Machine-learning estimates, not calculations

At the ML-r2SCAN+rVV10 level, bcc Cr(110) grown on cubic CuI(110) (remark: this method failed a lab check: work of separation) shows a work of separation W_sep of 1.6 J/m^2.